Rough figures, taken from calculations and perturbed at random

approximate HSE06 hybrid DFT gives a defect pair of a manganese-on-gallium substitution and an arsenic-on-nitrogen substitution (Mn_Ga–As_N) in wurtzite GaN an E_b for As_N (q = 0) + Mn_Ga (q = +2) -> (As_N-Mn_Ga) (q = +2) (positive = bound) of 1.22 eV.
approximate HSE06 hybrid DFT predicts that a defect pair of a tantalum-on-hafnium substitution and a nitrogen-on-oxygen substitution (Ta_Hf–N_O) in ferroelectric orthorhombic HfO2 (remark: the host may rearrange around N_O–Ta_Hf(+6); N_O–Ta_Hf(+6) may not be converged; the host may rearrange around N_O(+5); N_O(+5) may not be converged) has an E_b for N_O (q = +5) + Ta_Hf (q = +1) -> (N_O-Ta_Hf) (q = +6) (positive = bound) of -0.67 eV.
approximate HSE06 hybrid DFT predicts that Al on Zr's site next to Ta on Hf's site in HfZrO4 (Pc) (an ordered alloy) (remark: some electrons of Al_Zr–Ta_Hf(-3) may be the host's own) has a (2-/3-) triple acceptor level above the valence band of 5.49 eV.
approximate HSE06 hybrid DFT predicts that a defect pair of a nitrogen-on-carbon substitution and an arsenic-on-silicon substitution (N_C–As_Si) in 4H-SiC has a (+/0) donor level above the valence band of 1.93 eV.